# Approximate values from a learned model for possibly hypothetical materials (not simulated directly)

With ML-DFT (r2SCAN), we obtain for CuAlTeS in Cc a vibrational free energy (298 K) of -14 meV/atom.
Calculations on Ca₂SeS in R-3m with ML-r²SCAN+rVV10 yield a vibrational free energy (298 K) of -14 meV/atom.
With ML-r²SCAN+U, we obtain for NaLi₂CrF₆ in I4/m a vibrational free energy (298 K) of 29 meV/atom.
Calculations on CuMnSb2S6 in C2 with ML-r²SCAN+rVV10 yield a vibrational free energy (298 K) of -18 meV/atom.
Calculations on LiSmO₂ in R-3m with ML-DFT (r2SCAN) yield a vibrational free energy (298 K) of 27 meV/atom.
Calculations on BaSrNBr in R-3m with ML-r²SCAN+rVV10 yield a vibrational free energy (298 K) of -38 meV/atom.
With ML-DFT (r2SCAN), we obtain for Cr5B2P in I4mm a vibrational free energy (298 K) of 42 meV/atom.
Calculations on Li₂ZnMnS₄ in I-42m with ML-DFT (r2SCAN) yield a vibrational free energy (298 K) of 4 meV/atom.
Calculations on AgAlTl₂S₄ in I-4 with ML-DFT (r2SCAN) yield a vibrational free energy (298 K) of -39 meV/atom.
Calculations on SrDy₂O₄ in Fd-3m with ML-DFT (r2SCAN) yield a vibrational free energy (298 K) of 16 meV/atom.
Calculations on SrCu(WO₃)₂ in P-31m with ML-DFT (r2SCAN) yield a vibrational free energy (298 K) of 25 meV/atom.
Calculations on CuInAl₄S₈ in F-43m with ML-r²SCAN+rVV10 yield a vibrational free energy (298 K) of 14 meV/atom.
With ML-DFT (r2SCAN), we obtain for Sc₅TeSe₅ in I4/mmm a vibrational free energy (298 K) of -27 meV/atom.
Calculations on Tl₃Sb₆Se₁₂BrCl₂ in Imm2 with ML-r²SCAN+rVV10 yield a vibrational free energy (298 K) of -64 meV/atom.
Calculations on Ca₂ZnTiSe₆ in P2₁/c with ML-r²SCAN+U yield a vibrational free energy (298 K) of -36 meV/atom.
With ML-r²SCAN+rVV10, we obtain for Sr₁₈ZrSe₁₇S₃ in C2/m a vibrational free energy (298 K) of -40 meV/atom.
Calculations on Sr2CrSbO6 in P21/c with ML-r²SCAN+U yield a vibrational free energy (298 K) of 33 meV/atom.
Calculations on VC₁₀O₂N₈H₈ in P-1 with ML-r²SCAN+rVV10 yield a vibrational free energy (298 K) of 165 meV/atom.
Calculations on diopside-type CaMgGe₂O₆ with ML-DFT (r2SCAN) yield a vibrational free energy (298 K) of 50 meV/atom.
With ML-DFT (r2SCAN), we obtain for AlCr₇O₁₂ in R3 a vibrational free energy (298 K) of 65 meV/atom.
Calculations on C₄H₄BrCr₂NaTe₃ in C2/c with ML-r²SCAN+rVV10 yield a vibrational free energy (298 K) of 90 meV/atom.
Calculations on MgZnCd₂S₄ in I-42m with ML-r²SCAN+rVV10 yield a vibrational free energy (298 K) of -13 meV/atom.
With ML-DFT (r2SCAN), we obtain for KSr3SbO6 in R-3c a vibrational free energy (298 K) of 18 meV/atom.
With ML-r²SCAN+rVV10, we obtain for CuTeSe₄ in P2/m a vibrational free energy (298 K) of -48 meV/atom.